Learned estimates of DFT results for materials that may not exist (not calculations):

Formula, Space group, Method, Formation energy from the elements [eV per atom]
ScCr₂Te₂Se, P321, ML-r2SCAN+rVV10, -0.85
Na₃RhSiO₅, Pna2₁, ML-HSE06, -1.91
Y₆Rh₅Cu, Immm, ML-r²SCAN, -0.76
TbAu₃Al₇, R3̄c, ML-r²SCAN, -0.57